{"formula": "interface of Sn0.03125Si0.96875 with ZnTe0.0625Se0.9375, (001) orientation, at the in-plane lattice constant of Si0.8125Ge0.1875", "xc": "ML-HSE06 + SOC", "remark": "this method failed a lab check", "electron barrier from the first layer into the second [eV]": 0.32}
{"formula": "ZrSnO3", "sg": "I4/m, #87", "xc": "ML-r2SCAN+U", "remark": "without LO-TO splitting", "top optical phonon [cm-1]": 734}
{"formula": "PaSc", "sg": "P4/mmm, #123", "xc": "ML-r2SCAN", "mean linear thermal expansion at 300 K [ppm/K]": 9.3}
{"formula": "AgAlTi2O6(10-10) slab", "sg": "P31m, #157", "xc": "ML-r2SCAN", "ionization energy [eV]": 6.30}
{"formula": "CsBiS2(110) slab", "sg": "C2/c, #15", "xc": "ML-r2SCAN+rVV10", "ionization energy [eV]": 4.12}
{"formula": "SbS2", "sg": "P4/nmm", "case": "(110) surface", "xc": "ML-r2SCAN+rVV10", "work function [eV]": 4.92}
{"formula": "Y2Nb2In2GeB3", "sg": "P3m1, #156", "xc": "ML-PBEsol", "shear modulus [GPa]": 69}
{"formula": "interface of Al0.3125In0.6875P with GaAs, (110) orientation, at the in-plane lattice constant of GaAs", "xc": "ML-HSE06 + SOC", "remark": "this method failed a lab check", "electron barrier from the first layer into the second [eV]": -0.20}
{"formula": "C24H16Pd2N8Pt", "sg": "P-1, #2", "xc": "ML-r2SCAN+rVV10", "mean electron mass [m_e]": 3.9}
{"formula": "MgMo/a-SiO2", "xc": "ML-r2SCAN", "remark": "a learned potential made the glass; this method failed a lab check", "effective work function [eV]": 3.35}
{"formula": "Ba7Ca2Mn5O20", "sg": "Amm2, #38", "xc": "ML-r2SCAN+U", "energy of formation [eV/atom]": -2.64}
{"formula": "Li2GeN2", "sg": "I4/mmm", "xc": "ML-HSE06, on the structure from r2SCAN", "electronic permittivity in HSE06": 4.24}
{"formula": "TiAl(101)/α-cristobalite-type SiO2(101)", "xc": "ML-r2SCAN+rVV10 with HSE06 band edges", "electron barrier [eV]": 3.28}
{"formula": "Al8ZrMo7N48", "sg": "R-3, #148", "xc": "ML-r2SCAN+U", "bulk modulus [GPa]": 72}
{"formula": "Pb3ZrO5", "sg": "P-1", "xc": "ML-HSE06", "energy of formation [eV/atom]": -1.86}
{"formula": "FeCoB8", "sg": "P2/m", "case": "(100) surface", "xc": "ML-r2SCAN", "work function [eV]": 5.22}
{"formula": "A15 W", "case": "dilute Ag impurity", "xc": "ML-r2SCAN", "heat of solution from its element [eV]": 2.36}
{"formula": "Ta3Tl/a-ZrO2", "xc": "ML-r2SCAN", "remark": "a learned potential made the glass", "unrelaxed work of separation [J/m²]": 1.52}
{"formula": "La6Ir3Pd", "sg": "P4/nmm", "xc": "ML-r2SCAN", "predicted band gap [eV]": 0.00}
{"formula": "(Al0.79La0.21)2O3 glass", "xc": "ML-r2SCAN", "remark": "a learned potential made the glass", "static dielectric constant": 12.1}
{"formula": "La3Nb3V4Cr2Se24", "sg": "P21/c, #14", "case": "point defect Mg_La", "xc": "ML-HSE06", "remark": "further charges may be stable", "transition level above valence band (0/-1) [eV]": 0.19}
{"formula": "GaCo/a-Al2O3", "xc": "ML-r2SCAN", "remark": "a learned potential made the glass", "unrelaxed work of separation [J/m²]": 0.74}
{"formula": "TlTeCl", "sg": "P21/c", "xc": "ML-r2SCAN+rVV10", "hole mass [m_e]": 0.70}
{"formula": "Pt2Zr3(10-10) slab", "sg": "P63/mmc, #194", "xc": "ML-PBEsol", "work function [eV]": 3.87}